compound  symmetry  functional  remark  ω_max(Γ) [1/cm]
cubic Ga₄GeS₄  Pa3̄, cubic  ML-r2SCAN  without LO-TO splitting  375
orthorhombic CdSr₂O₃  Immm, orthorhombic  ML-r2SCAN  without LO-TO splitting  395
YBeF5  I-43m  ML-r2SCAN+U  without LO-TO splitting  846
triclinic HfCuF₆  P1̄, triclinic  ML-PBEsol+U  without LO-TO splitting  630
Cs4K2BiP  P-6m2  ML-r2SCAN  without LO-TO splitting  162
LaTaO4  Pnc2  ML-r2SCAN  without LO-TO splitting  841
orthorhombic TaCuCs₂Se₄  Fddd, orthorhombic  ML-r2SCAN+rVV10  without LO-TO splitting  295
tetragonal SnZnP₂  I4̄2d, tetragonal  ML-r2SCANh  without LO-TO splitting  365
monoclinic VCoO₄  P2₁/m, monoclinic  ML-r2SCAN  without LO-TO splitting  917
tetragonal Al₂Zr₉Sc  P4/mmm, tetragonal  ML-r2SCAN  without LO-TO splitting  256
orthorhombic AuBO₃  Pna2₁, orthorhombic  ML-r2SCAN+U  without LO-TO splitting  1334
rhombohedral WAlIn₂O₆  R3̄m, rhombohedral  ML-r2SCAN+U  without LO-TO splitting  792
rhombohedral HfGeCl₆  R3, rhombohedral  ML-r2SCAN+rVV10  without LO-TO splitting  320
W11O12  P-1  ML-r2SCAN+U  without LO-TO splitting  743
orthorhombic Co₂SiO₄  Pnma, orthorhombic  ML-r2SCAN+U+rVV10  without LO-TO splitting  977
tetragonal Rh₃Ti₅  I4/mcm, tetragonal  ML-r2SCAN  without LO-TO splitting  324
orthorhombic Fe₂CdS₄  Pmma, orthorhombic  ML-r2SCAN+rVV10  without LO-TO splitting  388
La4GeAs2Au3  F-43m  ML-r2SCAN  without LO-TO splitting  157
orthorhombic CoNa₂Se₂  Cmcm, orthorhombic  ML-r2SCAN  without LO-TO splitting  258
hexagonal Ti₅Te₆  P6₃/mcm, hexagonal  ML-r2SCAN  without LO-TO splitting  259
monoclinic HgCs₂I₂Br₂  P2₁/m, monoclinic  ML-r2SCAN+rVV10  without LO-TO splitting  177
cubic TbNaS₂  Fd3̄m, cubic  ML-r2SCAN  without LO-TO splitting  277
triclinic Zr₂GeO₆  P1̄, triclinic  ML-r2SCAN+U  without LO-TO splitting  853
trigonal Cr₂C  P3̄1m, trigonal  ML-r2SCAN  without LO-TO splitting  701